Properties predicted by machine learning (not simulated directly).

Crystal & Symmetry & System & Theory & Remark & Result \\
\hline
tetragonal NiHf2N2 & I4/mmm, No. 139 & neutral vacant nitrogen site (Va_N), N-rich chemical potentials & ML-DFT (r2SCAN) & - & defect formation energy 3.56 eV \\
orthorhombic Sr2ZnTiSe5 & Cmc21, No. 36 & - & ML-r²SCAN+rVV10 & - & hole effective mass 0.91 m0 \\
tetragonal BaPbCdF6 & P42/mbc, No. 135 & (110) facet & ML-r²SCAN+U & - & ionization energy 7.04 eV \\
a-Al0.6Si0.4O1.7/GaSb stack & - & - & ML-r²SCAN with hybrid band edges & a learned potential made the glass; this method failed a lab check & conduction band offset of the insulator with respect to the semiconductor 3.13 eV \\
film of Os(0001) on Si-terminated La2SiO5(010) & - & - & ML-r²SCAN+rVV10 with HSE06 band edges & - & Schottky barrier to the conduction band 2.54 eV \\
amorphous SiO2/HfO2 with an oxide layer of 75% Th and 25% Nb & - & - & ML-DFT (r2SCAN) & a learned potential made the glass; this method failed a lab check; the HfO2 is largely crystalline & threshold-voltage change (ΔVTH) -0.289 V \\
film of Au(111) on SrHfO3(001) & - & - & ML-r²SCAN+rVV10 & this method failed a lab check & work of separation 0.90 J/m2 \\
PaCl5(11-1) on Ag2GeO3(010), fit 2 & - & - & ML-r²SCAN+rVV10 with HSE06 band edges & - & valence band offset of the film with respect to the substrate -1.64 eV \\
tetragonal Pt2P & I4/mcm, No. 140 & (001) facet & ML-DFT (r2SCAN) & - & work function Φ 5.36 eV \\
bilayer In3Pb2Se2 & - & - & ML-r²SCAN+rVV10 & this method failed a lab check & work of separation 0.386 J/m2 \\
hexagonal yttrium fluoride (YF3) & P63/m, No. 176 & zirconium dopant on an yttrium site (Zr_Y) & ML-r²SCAN with HSE06 band edges & further charges may be stable & acceptor ionization energy (0/−1) 9.11 eV \\
AlP(110)–CuGa2 interface & - & - & ML-r²SCAN with HSE06 band edges & this method failed a lab check & Schottky barrier to the conduction band 0.90 eV \\
Cr(100)–ML MoS2 interface & - & - & ML-r²SCAN+rVV10 with HSE06 band edges & this method failed a lab check & Schottky barrier to the conduction band 0.99 eV \\
tetragonal Y6Hf3Zr2N10 & P4/mmm, No. 123 & neutral vacant nitrogen site (Va_N), N-rich chemical potentials & ML-DFT (r2SCAN) & - & defect formation energy 3.71 eV \\
Ga2Ge & Amm2 & - & ML-DFT (r2SCAN) & - & G-modulus 25.5 GPa \\
tetragonal CaGa5CdO8 & P42/mmc, No. 131 & (001) facet & ML-DFT (r2SCAN) & - & γ_surf 0.65 J/m2 \\